Properties predicted by machine learning for possibly hypothetical materials

RhAs on Si(001)
functional: ML-r2SCAN with HSE06 band edges
remark: this method failed a lab check
p-type SBH: 0.51 eV

Sc$_3$Si$_5$ on c-BN(001)
functional: ML-r2SCAN with HSE06 band edges
remark: this method failed a lab check
p-type SBH: 2.72 eV

RhIn on Ge(111)
functional: ML-r2SCAN with HSE06 band edges
remark: this method failed a lab check
p-type SBH: -0.02 eV

Ba on AlN(10$\bar{1}$0)
functional: ML-r2SCAN with HSE06 band edges
remark: this method failed a lab check
p-type SBH: 3.13 eV

RhGe on InAlP2(110)
functional: ML-r2SCAN with HSE06 band edges
remark: this method failed a lab check
p-type SBH: 1.08 eV

HfOs on diamond(001)
functional: ML-r2SCAN with HSE06 band edges
remark: this method failed a lab check
p-type SBH: 1.14 eV

ZrNi3 on Ge(110)
functional: ML-r2SCAN with HSE06 band edges
remark: this method failed a lab check
p-type SBH: 0.17 eV

ErAu on Ge(001)
functional: ML-r2SCAN with HSE06 band edges
remark: this method failed a lab check; 4f levels left out
p-type SBH: 0.38 eV

ScNi2 on c-BN(001)
functional: ML-r2SCAN with HSE06 band edges
remark: this method failed a lab check
p-type SBH: 2.26 eV

Ni2P on Ge(110)
functional: ML-r2SCAN with HSE06 band edges
remark: this method failed a lab check
p-type SBH: 0.08 eV

Ti$_2$Pd$_3$ on AlGaN$_2$(0001)
functional: ML-r2SCAN with HSE06 band edges
remark: this method failed a lab check
p-type SBH: 2.86 eV

NiB on GaN(10$\bar{1}$0)
functional: ML-r2SCAN with HSE06 band edges
remark: this method failed a lab check
p-type SBH: 2.27 eV